These calculated values have been blurred a little, so none is exact

| Crystal | Symmetry | System | Method | Remark | Result |
|---|---|---|---|---|---|
| wurtzite ZnO | P63mc | extra, interstitial Li atom beside a Mg_Zn substitution | approximate HSE06 | - | E_B (neutral) 0.17 eV |
| zinc-blende InP | - | N replacing a P atom beside substitutional Be on the In sublattice | approximate HSE06 | - | energy released by the reaction Be_In(-1) + N_P(0) + 3 h⁺ → Be_In–N_P(+2) 0.07 eV |
| monoclinic HfO2 | - | Ba_Hf-F_O pair | approximate HSE06 | - | binding energy (positive if they attract) (Ba_Hf(-2) + F_O(+1) → Ba_Hf–F_O(-1)) 0.7 eV |
| 4H-SiC | - | 1NN complex of Si substituting for C with the As-on-Si substitution | approximate HSE06 | As_Si–Si_C can rearrange into a lower defect | energy lowering upon pairing, As_Si(+1) + Si_C(0) + 2 e⁻ → As_Si–Si_C(-1) 1.05 eV |
| Hf0.5Zr0.5O2 in hafnia's polar orthorhombic form, with Hf and Zr in alternate (001) planes | - | La_Hf-W_Hf complex | approximate HSE06 | - | binding energy (positive if they attract) (La_Hf(-1) + W_Hf(+1) → La_Hf–W_Hf(0)) 0.36 eV |
| diamond-cubic Ge | Fd-3m | complex of a S_Ge substitution and Si on the Ge site | approximate HSE06 | - | binding energy (positive if they attract) (Fermi level at mid-gap) 0.21 eV |
| zircon-type ZrSiO4 | - | Y_Zr substitutional defect directly beside La substituting for Zr | approximate HSE06 | - | binding energy associated with La_Zr(0) + Y_Zr(0) → La_Zr–Y_Zr(0) -0.4 eV |
| beta-Ga2O3 | C2/m | Hf_Ga-In_Ga pair | approximate HSE06 | - | binding energy (positive if they attract) (Fermi level at the conduction band's bottom) 0.24 eV |
| corundum (Al2O3) | - | Ge_Al-N_O complex | approximate HSE06 | Ge_Al–N_O(+4) may not be converged; N_O(+4) may not be converged | binding energy evaluated at the valence band's top -1.21 eV |
| wurtzite AlN | - | B on Al's site next to Hf on Al's site | approximate HSE06 | - | E_B (neutral) 0.32 eV |
| quartz (SiO2) | P3221 | 1NN complex of the Li_i defect with the Zr-on-Si substitution | approximate HSE06 | - | complex binding energy with E_F at the valence band's top 0.46 eV |
| diamond cubic Si | Fd-3m | one Zn atom in place of a host Si atom and the Si_i defect side by side | approximate HSE06 | Zn_Si–Si_i(0) has rearranged away from the named sites | binding energy associated with Zn_Si(-2) + Si_i(+2) → Zn_Si–Si_i(0) 3.24 eV |